# A fitted model's guesses for materials that may not exist

[ML-r²SCAN] Tm2Pd2O7 (Fd-3m) (remark: without LO-TO splitting): highest-frequency Γ mode without LO–TO splitting = 686 cm-1
[ML-r²SCAN] LaLuZnIn (F-43m): shear modulus = 30.3 GPa
[ML-r²SCAN] Al39Te31Se30 glass (at.%) (remark: a learned potential made the glass): ε(0) = 11.2
[ML-r²SCAN] tellurium trioxide (R3c): high-frequency dielectric constant ε_∞ (r2SCAN) = 4.49
[ML-r2SCAN+rVV10] K3LaBi2S6 (C2/m): hole eff. mass = 1.60 m_e
[ML-r2SCAN+rVV10] FrCs7Mg8Te8H8 (Pmmm): heat of formation = -0.87 eV atom⁻¹
[ML-r2SCAN on a learned potential's paths] EuZn3 (Pm-3m), zinc vacancy migration, path: the easiest: migration barrier = 0.39 eV
[ML-r²SCAN] VRh5Al4 (P4/mmm), V and Rh on each other's sites, charge: 0: E_f (close antisite pair) = 1.34 eV
[ML-r2SCAN+rVV10] NbSi2(10-11) with a Bi4Se3(0001) overlayer (remark: this method failed a lab check): work of separation = 1.07 J m⁻²
[ML-r²SCAN] KAsP2O7 (C2/c) (remark: without LO-TO splitting): highest-frequency Γ mode without LO–TO splitting = 1264 cm-1
[ML-r2SCAN+rVV10 with HSE06 band edges] BiI3(0001)/BAs(110): VBO (BiI3 − BAs) = -1.44 eV
[ML-r²SCAN] Hf2CoAu (Amm2): estimated energy gap = 0.00 eV
[ML-HSE06] Si8As28Sb21Te37Se6 glass (at.%) (remark: a learned potential made the glass): estimated E_g excluding tail states = 1.46 eV
[ML-HSE06 with spin–orbit coupling] In0.25Al0.1875Ga0.5625P/Al0.75Ga0.25As interface grown on GaAs(001) (remark: this method failed a lab check): VBO (In0.25Al0.1875Ga0.5625P − Al0.75Ga0.25As) = -0.08 eV
[ML-r2SCAN+rVV10 with HSE06 band edges] NaMgF3(001)/NaRhO2(10-14): VBO (NaMgF3 − NaRhO2) = -5.12 eV
[ML-r2SCAN+rVV10] Cs2ZnZrTe4 (C2221): shear modulus = 8.7 GPa
[ML-r2SCAN+rVV10 with HSE06 band edges] Ag(111) deposited on SiC(11−20) (4H structure): Schottky barrier height for electrons = 1.53 eV
[ML-r²SCAN] Cd2GaF7 (C2/m), at 300 K: isotope-pure lattice thermal conductivity (LTC) = 2.13 W/(m K)
[ML-r2SCAN+rVV10] In5BiSe (P21/m): B_0 = 35.1 GPa
[ML-r2SCAN+rVV10] AgInO2(01-12) with a MgS(100) overlayer, lattice match 3 (remark: this method failed a lab check): work of separation = 0.81 J m⁻²
[ML-vdW-DF3-opt2] Zr4Al2S (I-42d): estimated energy gap = 0.00 eV
[ML-DD-RSH-CAM with spin-orbit coupling] NaAc(CN2)2 (I422): estimated energy gap = 5.69 eV
[ML-r²SCAN] interface between ReB2 and AlGaAs2(110): areal energy density of the interface = 2.71 J m⁻²
[ML-r2SCAN+rVV10] Mo5NiP2 (C2): estimated energy gap = 0.00 eV
[ML-r²SCAN] Al2O3 with a GaPt overlayer, with 7 interfacial O atoms per nm² (remark: a learned potential made the glass): work of adhesion W_ad for rigid separation = 2.73 J m⁻²
[ML-r²SCAN] Zn3Cu (P63cm): resistivity ρ at 300 K = 5.6 uOhm cm
[ML-r2SCAN+U] TmP2SbO8 (P-1) (remark: 4f levels left out): estimated energy gap = 4.53 eV
[ML-r²SCAN] Ca2AgY3As4 (P-3m1), V_Ca⁰ center, Ca-rich: formation enthalpy = 2.89 eV
[ML-r²SCAN] Zr2Zn3Ga (Fmmm): shear modulus = 82 GPa
[ML-r2SCAN+U+rVV10 and HSE06] V4Zn2Fe7O22 (Imm2): electronic part of the relative permittivity (ε_el) = 5.01
[ML-r2SCAN+rVV10] hexagonal C(0001) with a Pd7Se4(100) overlayer (remark: this method failed a lab check): work of separation = 0.56 J m⁻²
[ML-HSE06] Mg0.58Te0.34La0.08O1.146N0.156 glass (remark: a learned potential made the glass): estimated electronic band gap taking tail states into account = 3.59 eV